ML-DFT-r2SCAN gives hexagonal Gd<sub>2</sub>Co<sub>12</sub>Ni<sub>7</sub> intermetallic (space group P-6) a DOS spin polarization at E<sub>F</sub> of -57 %.
ML-r2SCAN+rVV10 gives amorphous Ta<sub>10</sub>Al<sub>9.6</sub>Zr<sub>8.2</sub>La<sub>6.5</sub>O<sub>65.6</sub> (remark: a learned potential made the glass) a bond length (mean) of 2.116 Å.